# Neural-network predictions for known or invented materials (not first-principles results)

Sr3Ca10Pb3S16 in R-3c
functional: ML-r²SCAN + spin-orbit coupling
valence-band linear Rashba/Dresselhaus spin-splitting coefficient: 0.0000 eV Å